Machine-learning estimates, not calculations

Within ML-HSE06, Be on C's site next to interstitial Li in C in Fd-3m (remark: shallow levels aren't counted) is found to have a transition level above valence band (+1/0) of 0.37 eV.
C on O's site next to In on Zr's site in monoclinic ZrO2 in P21/c was studied in ML-estimated HSE06 (remark: shallow levels aren't counted), where its transition level above valence band (+3/+2) equals 2.98 eV.
A carbon–vacancy defect pair (C(O)–V(In)) in bixbyite diindium trioxide was studied in surrogate HSE06 (remark: shallow levels aren't counted), where its transition level above valence band (+5/+3) equals 1.32 eV.
Within ML-HSE06, a lithium–tin defect pair (Li(Al)–Sn(Al)) in zinc-blende aluminium arsenide (remark: shallow levels aren't counted) is found to have a transition level above valence band (0/-1) of 0.44 eV.
Within surrogate HSE06, a strontium–titanium defect pair (Sr(Al)–Ti(Al)) in theta-aluminum(III) oxide (remark: shallow levels aren't counted) is found to have a transition level above valence band (+2/+1) of 0.31 eV.
A germanium–tin defect pair (Ge(Mg)–Sn(Mg)) in rock-salt magnesium monoxide was studied in surrogate HSE06 (remark: shallow levels aren't counted), where its transition level above valence band (+4/+2) equals 3.26 eV.
A barium–vacancy defect pair (Ba(Al)–V(Al)) in w-aluminium nitride was studied in estimated HSE06 (remark: shallow levels aren't counted), where its transition level above valence band (+2/+1) equals 0.87 eV.
A carbon–lithium defect pair (C(Si)–Li(Zr)) in zircon (ZrSiO4) was studied in surrogate HSE06 (remark: shallow levels aren't counted), where its transition level above valence band (+1/0) equals 0.63 eV.
A copper–lutetium defect pair (Cu(Zr)–Lu(Hf)) in HfZrO4 (hafnium zirconate) in Pc (an ordered alloy) was studied in ML-predicted HSE06 (remark: shallow levels aren't counted), where its transition level above valence band (-1/-2) equals 1.38 eV.
Within ML-HSE06, an indium–potassium defect pair (In(C)–K(Si)) in 4H-carborundum (remark: shallow levels aren't counted) is found to have a transition level above valence band (0/-1) of 1.38 eV.
Within ML-HSE06, a selenium–copper defect pair (Se(O)–Cu(i)) in alpha-quartz silicon(IV) oxide in P3221 (remark: shallow levels aren't counted) is found to have a transition level above valence band (+1/-1) of 5.68 eV.
Within ML-predicted HSE06, a tin–vacancy defect pair (Sn(Ga)–V(P)) in zinc-blende gallium monophosphide (remark: shallow levels aren't counted) is found to have a transition level above valence band (+2/0) of 0.83 eV.